Approximate values: calculated results with some random noise added.

In this work, the valence band offset E_v(PtTeS) − E_v(Mo0.5W0.5Te2) for Mo0.5W0.5Te2 on PtTeS (remark: unreliable, as it has next to no gap; this method failed a lab check: barrier for holes) at the approximate r2SCAN+rVV10 with HSE06 band edges level is about -0.6 eV.
Applied to diffusion of the S_{O}-V_{O} complex in wurtzite zinc oxide (q = +2), approximate HSE06 gives the E_m in the (0 0 1) plane as 1.9 eV.
Our approximate r2SCAN estimate of the mean segregation energy ΔE_seg per point defect for a Σ3(112) W grain boundary co-doped with H at interstitial position 1 and P on the large-volume W site (3-fold cell) is -0.3 eV.
For Al0.625Ga0.375N/Al0.0625Ga0.9375N on GaN(0001) (remark: this method failed a lab check: barrier for holes), approximate HSE06+SOC gives the valence band offset E_v(Al0.625Ga0.375N) − E_v(Al0.0625Ga0.9375N) as about -0.27 eV.
At the approximate r2SCAN+rVV10 with HSE06 band edges level, the p-type Schottky barrier height for Ca2Pt3O8 (0001) contacted by Ti2AlN (0001) (remark: this method failed a lab check: a barrier's change between two metals on one substrate) is about 1.25 eV.
Approximate r2SCAN puts the vacancy formation energy for diffusion of the Ni_{Rh}-V_{Rh} complex in fcc rhodium at 1.2 eV.
Note on the interface of GaAs with In0.5Al0.125Ga0.375P, pseudomorphic on GaAs(001): conduction band offset E_c(In0.5Al0.125Ga0.375P) − E_c(GaAs) with approximate HSE06+SOC is about 0.10 eV.
